Estimates for ideal, clean interfaces

Formula, Theory, Remark, Work of separation [J m-2]
V2GaC(0001) (P6_3/mmc)/PtSe2(0001) (P-3m1) interface, ML-estimated r²SCAN+rVV10, -, 2.51
Mg(10-11) (P6_3/mmc)/TaB2(10-11) (P6/mmm) interface, ML-estimated r²SCAN+rVV10, -, 2.06
TbMg(110) (Pm-3m)/SiO2(10-10) (P3_221) interface, ML-estimated r²SCAN+rVV10, this method failed a lab check: work of separation, 3.41
CuInSe2(110) (I-42d)/CuRhO2(10-14) (R-3m) interface, ML-estimated r²SCAN+rVV10, -, 0.94
Pd(001) on RhSi(001) (FeSi type), ML-estimated r²SCAN+rVV10, "this method has passed no lab check, and failed one on pairs that react", 3.54
P63/mmc La(0001) on Pm-3m ScAl3(111), ML-estimated r²SCAN+rVV10, -, 2.08
SrTa2O6(100) (Pnma)/CaTiO3(100) (Pnma) interface, ML-estimated r²SCAN+rVV10, -, 2.55
TmTl(110) (Pm-3m)/PdCoO2(01-12) (R-3m) interface, ML-estimated r²SCAN+rVV10, -, 3.04
SmRh(110) (Pm-3m)/PtCoO2(01-12) (R-3m) interface, ML-estimated r²SCAN+rVV10, -, 3.09
Ir(100) (Fm-3m)/CuAlSe2(110) (I-42d) interface, ML-estimated r²SCAN+rVV10, this method failed a lab check: work of separation, 2.65
Bi2Te3(0001) (R-3m)/ZnTiO3(0001) (R-3) interface, ML-estimated r²SCAN+rVV10, -, 0.39
HfB2(10-11) (P6/mmm)/MgSe2(110) (Pa-3) interface, ML-estimated r²SCAN+rVV10, this method failed a lab check: work of separation, 2.08
P-31m InSiTe3(0001) on P-3m1 Ge2Sb2Te5(0001), ML-estimated r²SCAN+rVV10, -, 0.36
Al(111) on BaF2(111) (fluorite type), ML-estimated r²SCAN+rVV10, this method failed a lab check: a work of adhesion's change between two substrates, 0.51
ScPt3(110) (Pm-3m)/TiIr3(100) (Pm-3m) interface, ML-estimated r²SCAN+rVV10, -, 4.99
Te4O9(0001) (R-3)/WS2(0001) (P6_3/mmc) interface, ML-estimated r²SCAN+rVV10, -, 0.26
Hf2Ge(211) (I4/mcm)/BaNb4O6(100) (P4/mmm) interface, ML-estimated r²SCAN+rVV10, -, 2.83
Ag3Sn(100) (Pmmn)/ZnCr2O4(111) (Fd-3m) interface, ML-estimated r²SCAN+rVV10, this method failed a lab check: work of separation, 1.26
NbRh3(110) (Pm-3m)/AgLaOS(001) (P4/nmm) interface, ML-estimated r²SCAN+rVV10, this method failed a lab check: work of separation, 2.48
Ni3Sn4(001) (C2/m)/Na2Se(111) (Fm-3m) interface, ML-estimated r²SCAN+rVV10, this method failed a lab check: work of separation, 0.42
Ni2Si(100) (Pnma)/Hf2Te(100) (C2/m) interface, ML-estimated r²SCAN+rVV10, -, 2.95
Ti2O3(01-12) (R-3c)/ZrB12(100) (Fm-3m) interface, ML-estimated r²SCAN+rVV10, -, 2.81
TaAs(001) (I4_1md)/Mo2N(101) (I4_1/amd) interface, ML-estimated r²SCAN+rVV10, -, 4.54
Fm-3m PbTe(110) on P3121 BeF2(10-11), ML-estimated r²SCAN+rVV10, -, 0.58
WB2(0001) (P6_3/mmc)/BeF2(10-10) (P3_121) interface, ML-estimated r²SCAN+rVV10, this method failed a lab check: work of separation, 1.05
LaVO4(001) (P2_1/c)/BaMg2P2(0001) (P-3m1) interface, ML-estimated r²SCAN+rVV10, -, 0.8
Co(111) (Fm-3m)/Li2O(111) (Fm-3m) interface, ML-estimated r²SCAN+rVV10, this method failed a lab check: work of separation, 0.67
La(100) (Fm-3m)/Li3Sb(100) (Fm-3m) interface, ML-estimated r²SCAN+rVV10, this method failed a lab check: work of separation, 1.09
F-43m SiC(110) on Pnma GdAlO3(100), ML-estimated r²SCAN+rVV10, -, 3.15
SrIn2P2(0001) (P6_3/mmc)/InSe(0001) (R3m) interface, ML-estimated r²SCAN+rVV10, -, 0.69
LaPd3(100) (Pm-3m)/LiPb(11-20) (R-3m) interface, ML-estimated r²SCAN+rVV10, -, 2.32
WC(10-10) (P-6m2)/In(001) (I4/mmm) interface, ML-estimated r²SCAN+rVV10, -, 2.07